These notes report only estimates from a machine-learned model of what the named methods would give, not calculations or measurements. Some random noise has been added.

Evaluating the incremental binding energy (separate cluster and interstitial minus the combined complex, all neutral) for Nb at an interstitial site added to the vacancy-dopant cluster PV in silicon with ML-predicted HSE06 gives 3.19 eV.
Turning to the Sr-on-Si substitution and an extra O atom between lattice sites side by side in Si (Fd-3m), the ML-predicted HSE06 neutral binding energy (referenced to the two isolated neutral defects, positive if pairing is favoured) amounts to about 1.6 eV.
Entry for the Ti3Rh5/Si(111) heterointerface hosting Be on the Si sublattice (remark: an idealized interface): ML-predicted r2SCAN bulk-to-interface segregation energy = about -2.2 eV.
Note that the ML-predicted r2SCAN interfacial dopant segregation energy for Mg on the Si sublattice located at the Si(001)/Hf3Si2 (U3Si2 type) boundary (remark: an idealized interface) is -2.5 eV.
Turning to an extra W atom between lattice sites immediately neighbouring the N interstitial in germanium (remark: all defects neutral), the ML-predicted HSE06 binding energy amounts to 2.0 eV.
For a layer of V(110) on a substrate of paratellurite-type TeO2(101) with F at a coverage of 1/4 ML sandwiched between them (remark: this method failed a lab check: a work of adhesion's change between two substrates), the interfacial work of separation at the ML-predicted r2SCAN+rVV10 level of theory is about 4.0 J/m2.
Method: ML-predicted r2SCAN; property: interface segregation energy (lowest-energy interface site minus semiconductor bulk site); structure: Zn on a host lattice site at the interface of Si(110) with an overlayer of Sc3RuC4 (remark: an idealized interface); value: -1.5 eV.
With the ML-predicted r2SCAN functional, the bulk-to-interface segregation energy for the ZrC (rock salt)/Ge(110) heterointerface hosting the In_Ge substitutional defect (remark: an idealized interface) works out to -1.1 eV.
Entry for the Hf5Si3 (Mn5Si3 type)/SiGe(110) heterointerface hosting substitutional Be on the Si site (remark: an idealized interface): ML-predicted r2SCAN interface segregation energy (lowest-energy interface site minus semiconductor bulk site) = -1.68 eV.
